MnTa₆B₇(101̄2) surface [P3̄m1, #164] was studied in ML-r²SCAN, where its surface energy per unit area equals 3.4 J m-2.

Within ML-r²SCAN, YRb₈(110) surface [I4/mmm, #139] is found to have a surface energy per unit area of 0.1 J m-2.

Within ML-r²SCAN, Ga₄Fe(211) surface [Im3̄m, #229] is found to have a surface energy per unit area of 1.1 J m-2.

Within ML-r²SCAN, Al₄O₃(111) surface [Pmc2₁, #26] is found to have a surface energy per unit area of 0.9 J m-2.